Machine-learning estimates, not calculations

{"compound": "SnO2(110) grown on MgTe2(110)", "method": "estimated r2SCAN+rVV10", "work of separation W_sep [J m⁻²]": 1.51}
{"compound": "P6/mmm MgB2(10-11) on P-3m1 CaCd2Sb2(01-11)", "method": "estimated r2SCAN+rVV10", "remark": "this method failed a lab check: work of separation", "work of separation W_sep [J m⁻²]": 1.16}
{"compound": "Im-3m W(111) on Im-3m Mo(110)", "method": "estimated r2SCAN+rVV10", "work of separation W_sep [J m⁻²]": 5.12}
{"compound": "Fm-3m ThO2(110) on Ibam SiSe2(010)", "method": "estimated r2SCAN+rVV10", "work of separation W_sep [J m⁻²]": 0.43}